These calculated values have been blurred a little, so none is exact

{"compound": "monoclinic HfO2", "system": "single S atom replacing O and Sn occupying one Hf site side by side", "method": "approximate HSE06", "remark": "S_O–Sn_Hf(+8) has rearranged away from the named sites; the host may rearrange around S_O–Sn_Hf(+8); S_O–Sn_Hf(+8) may not be converged; the host may rearrange around S_O–Sn_Hf(+6); S_O–Sn_Hf(+6) may not be converged; a level of S_O–Sn_Hf may be missing", "transition level for +8/+6 relative to the VBM [eV]": 0.63}
{"compound": "α-Al2O3", "system": "Ga_Al substitutional defect immediately neighbouring the Ca_Al substitutional defect", "method": "approximate HSE06", "complex binding energy for total charge +1 [eV]": -0.37}
{"compound": "wurtzite GaN", "system": "complex of beryllium substituting for gallium and a Fe_Ga substitution", "method": "approximate HSE06", "energy of the -1/-2 transition above the valence band top [eV]": 2.83}
{"compound": "4H-SiC", "space_group": "P63mc", "system": "P_Si-N_i complex", "method": "approximate HSE06", "remark": "N_i can rearrange into a lower defect", "binding energy when E_F lies at the valence band's top [eV]": -0.21}